A fitted model's guesses for possibly hypothetical materials

Calculations on a Si antisite on the S site (Si$_{S}$) in Cu$_2$SiS$_3$ [Cmc2$_1$] with ML-r2SCAN with HSE06 band edges (remark: further charges may be stable) yield a (0/-) level relative to the valence band maximum of 0.89 eV. With ML-DFT-HSE06, we obtain for a substitutional S impurity at the Se site (S$_{Se}$) in MgSe$_2$ [Pa$\bar{3}$] (remark: further charges may be stable) a (0/-) level relative to the valence band maximum of 2.32 eV. With ML-r2SCAN with HSE06 band edges, we obtain for a substitutional Ga impurity at the Cu site (Ga$_{Cu}$) in copper(I) tetrathiophosphate (Cu$_3$PS$_4$) [Pmn2$_1$] (remark: further charges may be stable) a (0/-) level relative to the valence band maximum of 1.70 eV. With ML-r2SCAN with HSE06 band edges, we obtain for a P self-interstitial (P$_{i}$) in Ca$_2$PF [I4$_1$/amd] (remark: further charges may be stable) a (0/-) level relative to the valence band maximum of 1.17 eV. Calculations on a H interstitial (H$_{i}$) in Na$_3$AgO$_2$ [Ibam] with ML-DFT-HSE06 (remark: further charges may be stable) yield a (0/-) level relative to the valence band maximum of 1.93 eV. Calculations on a Cl vacancy (V$_{Cl}$) in LiPbCl$_3$ [Cmcm] with ML-r2SCAN+rVV10 with HSE06 band edges (remark: further charges may be stable) yield a (0/-) level relative to the valence band maximum of 3.78 eV. With ML-DFT-HSE06, we obtain for Al on Ge's site in Ru2Ge3 [Pbcn] (remark: further charges may be stable) a (0/-) level relative to the valence band maximum of 0.00 eV. With ML-DFT-HSE06, we obtain for a Ge vacancy (V$_{Ge}$) in ordered GeSe$_{0.2}$S$_{0.8}$ [R3m] (remark: further charges may be stable) a (0/-) level relative to the valence band maximum of 0.03 eV. Calculations on a substitutional F impurity at the O site (F$_{O}$) in lithium metaniobate (LiNbO$_3$) [R$\bar{3}$] with ML-DFT-HSE06 (remark: further charges may be stable) yield a (0/-) level relative to the valence band maximum of 4.49 eV. Calculations on La vacancy in Ba2LaAlSe5 [Cmc21] with ML-r2SCAN+rVV10 with HSE06 band edges (remark: further charges may be stable) yield a (0/-) level relative to the valence band maximum of 0.86 eV. Calculations on a substitutional In impurity at the Si site (In$_{Si}$) in ruthenium monosilicide (RuSi) [P2$_1$3] with ML-DFT-HSE06 (remark: further charges may be stable) yield a (0/-) level relative to the valence band maximum of 0.00 eV. Calculations on an Y antisite on the Cu site (Y$_{Cu}$) in CuYO$_2$ [P6$_3$/mmc] with ML-r2SCAN with HSE06 band edges (remark: further charges may be stable) yield a (0/-) level relative to the valence band maximum of 2.96 eV. Calculations on a substitutional Li impurity at the Mg site (Li$_{Mg}$) in magnesium telluride (MgTe) [P6$_3$/mmc] with ML-DD-RSH-CAM (remark: further charges may be stable) yield a (0/-) level relative to the valence band maximum of 0.01 eV. With ML-r2SCAN+rVV10 with HSE06 band edges, we obtain for an Ag antisite on the Sn site (Ag$_{Sn}$) in Ag$_2$SnSe$_2$S [Cmc2$_1$] (remark: further charges may be stable) a (0/-) level relative to the valence band maximum of 0.38 eV. Calculations on a substitutional Sb impurity at the S site (Sb$_{S}$) in RbPoS$_3$ [P$\bar{1}$] with ML-r2SCAN+rVV10 with HSE06 band edges (remark: further charges may be stable) yield a (0/-) level relative to the valence band maximum of 0.94 eV. Calculations on a Cl self-interstitial (Cl$_{i}$) in K$_2$CdCl$_4$ [I4/mmm] with ML-r2SCAN+rVV10 with HSE06 band edges (remark: further charges may be stable) yield a (0/-) level relative to the valence band maximum of 1.44 eV. With ML-DD-RSH-CAM, we obtain for a substitutional N impurity at the S site (N$_{S}$) in RuPS [P2$_1$/c] (remark: further charges may be stable) a (0/-) level relative to the valence band maximum of 0.46 eV. Calculations on a substitutional Br impurity at the O site (Br$_{O}$) in yttrium orthoniobate (YNbO$_4$) [C2/c] with ML-DFT-HSE06 (remark: further charges may be stable) yield a (0/-) level relative to the valence band maximum of 4.27 eV. With ML-DFT-HSE06, we obtain for a substitutional Cu impurity at the La site (Cu$_{La}$) in lanthanum orthoniobate (LaNbO$_4$) [I4$_1$/a] (remark: further charges may be stable) a (0/-) level relative to the valence band maximum of 1.27 eV. With ML-DFT-HSE06, we obtain for a Bi dopant on an Al site in ordered Ga₀.₈₇₅Al₀.₁₂₅P [F4̄3m, No. 216] (remark: further charges may be stable) a (0/-) level relative to the valence band maximum of 2.00 eV. Calculations on an O self-interstitial (O$_{i}$) in CsSeO$_3$F [R3m] with ML-r2SCAN with HSE06 band edges (remark: further charges may be stable) yield a (0/-) level relative to the valence band maximum of 3.35 eV. Calculations on a S vacancy (V$_{S}$) in AgInTeS [Cc] with ML-r2SCAN+rVV10 with HSE06 band edges (remark: further charges may be stable) yield a (0/-) level relative to the valence band maximum of 1.10 eV. With ML-DFT-HSE06, we obtain for a Sn vacancy (V$_{Sn}$) in Sr$_4$SnTe$_5$ [I4] (remark: further charges may be stable) a (0/-) level relative to the valence band maximum of 0.34 eV. With ML-r2SCAN with HSE06 band edges, we obtain for a Rb vacancy (V$_{Rb}$) in RbAg$_2$ZnF$_5$ [Immm] (remark: further charges may be stable) a (0/-) level relative to the valence band maximum of 1.19 eV. Calculations on a F vacancy (V$_{F}$) in lithium hexafluoroarsenate(V) (LiAsF$_6$) [R$\bar{3}$m] with ML-DFT-HSE06 (remark: further charges may be stable) yield a (0/-) level relative to the valence band maximum of 5.49 eV. With ML-DFT-HSE06, we obtain for a Cd antisite on the Cs site (Cd$_{Cs}$) in CsHoCdSe$_3$ [Cmcm] (remark: further charges may be stable; 4f levels left out) a (0/-) level relative to the valence band maximum of 1.48 eV. Calculations on Li on Zn's site in Zn2GeSe4 [I-4] with ML-r2SCAN+rVV10 with HSE06 band edges (remark: further charges may be stable) yield a (0/-) level relative to the valence band maximum of 0.18 eV. With ML-r2SCAN+rVV10 with HSE06 band edges, we obtain for a substitutional Zn impurity at the Ba site (Zn$_{Ba}$) in BaPdS$_2$ [Cmcm] (remark: further charges may be stable) a (0/-) level relative to the valence band maximum of 1.33 eV. Calculations on a Se antisite on the Mo site (Se$_{Mo}$) in ordered W$_{0.5}$Mo$_{0.5}$Se$_2$ [P$\bar{3}$m1] with ML-DFT-HSE06 (remark: further charges may be stable) yield a (0/-) level relative to the valence band maximum of 0.71 eV. With ML-DD-RSH-CAM, we obtain for a substitutional F impurity at the O site (F$_{O}$) in Ba$_2$LaBiO$_6$ [C2/m] (remark: further charges may be stable) a (0/-) level relative to the valence band maximum of 3.78 eV. With ML-r2SCAN with HSE06 band edges, we obtain for a substitutional N impurity at the O site (N$_{O}$) in dilithium peroxide (Li$_2$O$_2$) [P$\bar{6}$2m] (remark: further charges may be stable) a (0/-) level relative to the valence band maximum of 3.05 eV. With ML-r2SCAN with HSE06 band edges, we obtain for Co on Al's site in Al2O3 [Pbcn] (remark: further charges may be stable) a (0/-) level relative to the valence band maximum of 3.63 eV.